* TiTaBiO6 [Cc, #9]: ML-r2SCANh ion-clamped dielectric constant 5.3
* SrHgO2 [Cmcm]: ML-HSE06, on the structure from r2SCAN+U ion-clamped dielectric constant 3.9
* Zr12BiAsSe3S24 [P-3m1, #164]: ML-r²SCAN ion-clamped dielectric constant 9
* Au3TaS4 [P-43m]: ML-r²SCAN ion-clamped dielectric constant 6.4
* YCrF6 [R-3, #148]: ML-r2SCAN+U and HSE06 ion-clamped dielectric constant 2.2
* SrFeAsO5 [C2/c]: ML-r2SCAN+U and HSE06 ion-clamped dielectric constant 3.7
* K2Cd3Ge3SeS8 [P212121, #19]: ML-r²SCAN ε_∞ (r2SCAN) 4.9
* C17H20O [Cc, #9]: ML-r²SCAN ε_∞ (r2SCAN) 2.7
* Gd3PrO6 [R-3]: ML-r2SCAN and HSE06 ion-clamped dielectric constant 3.7
* SrMgSbF [P4/nmm, #129]: ML-HSE ion-clamped dielectric constant 6.4
* Li2LaAlS4 [C2, #5]: ML-r²SCAN ion-clamped dielectric constant 5.1
* Y2Se2S [Cmcm, #63]: ML-r2SCAN and r2SCAN+rVV10 ion-clamped dielectric constant 7.4